Properties predicted by machine learning for possibly hypothetical materials (not first-principles results).

With ML-r²SCAN+rVV10 with HSE06 band edges, we obtain for ML molybdenum ditelluride on a rhodium(100) electrode (remark: this method failed a lab check) a ΦBn of 0.79 eV.

Calculations on CaAl2 on gallium nitride (000-1) with ML-r2SCAN meta-GGA yield a specific interfacial energy of -0.34 J m⁻².

Calculations on orthorhombic Sc2InP (Cmcm) with ML-r2SCAN meta-GGA yield a ΔHf of -1.09 eV per atom.

Calculations on amorphous Zr0.6Nd0.4O1.8 on monolayer WS2 with ML-r²SCAN with hybrid band edges (remark: a learned potential made the glass; this method failed a lab check; 4f levels left out) yield a conduction-edge offset (Zr0.6Nd0.4O1.8 relative to WS2) of 2.58 eV.

Calculations on tetragonal KN3 (I4/mcm) with ML-r²SCANh yield an ε_inf of 2.39.

With ML-HSE06 + SOC, we obtain for the interface of In0.0625Al0.9375As0.6875P0.3125 with InxAl1−xAs (x = 0.4375), pseudomorphic on InP(001) (remark: this method failed a lab check) a CBM of In0.4375Al0.5625As relative to In0.0625Al0.9375As0.6875P0.3125 of 0.09 eV.

Calculations on cubic scandium arsenide (100) covered by tetragonal NbPd3(112) with ML-r²SCAN+rVV10 (remark: this method failed a lab check) yield a work of interfacial separation of 2.44 J m⁻².

Calculations on Pm-3m RuAl(110) on P63/mmc MoTe2(0001) with ML-r²SCAN+rVV10 (remark: this method failed a lab check) yield a work of interfacial separation of 1.31 J m⁻².

Calculations on amorphous 80.2SiO2–12Al2O3–7.8Ta2O5 (mol%) with ML-r2SCAN meta-GGA (remark: a learned potential made the glass) yield a predicted bandgap energy with band tails included of 3.91 eV.

Calculations on monoclinic Ca5UBeP6 (P2/c) with an ML model of an optimally tuned hybrid with spin-orbit coupling yield a predicted energy gap of 1.38 eV.

Calculations on trigonal LiTi2Cu2SnP3O15 (P3) with ML-r2SCAN meta-GGA yield a bulk modulus B of 79 GPa.

With ML-HSE06 hybrid DFT, we obtain for triclinic VC6H8O4·2H2O (P-1) an ε_inf of 2.56.

Calculations on an isolated Lu impurity in hexagonal Ag (P6_3/mmc) with ML-r2SCAN meta-GGA yield a solution energy E_sol (elemental solute reference) of -0.43 eV.

Calculations on the (100) surface plane of orthorhombic AlVO3 (Pmn2_1) with ML-r2SCAN meta-GGA yield a valence band maximum below the vacuum level of 4.56 eV.

Calculations on a substitutional N impurity at the As site in rhombohedral GeAs2Se4 (R-3m) with an ML model of the study of a defect (r²SCAN+rVV10, against HSE06's band edges) (remark: further charges may be stable) yield a defect formation enthalpy at mid-gap EF under the growth conditions most favourable to the defect of 1.81 eV.

With ML-r²SCAN with HSE06 band edges, we obtain for Sc5Si3 on silicon(110), with interfacial Be (remark: this method failed a lab check) a ΦBn of 0.30 eV.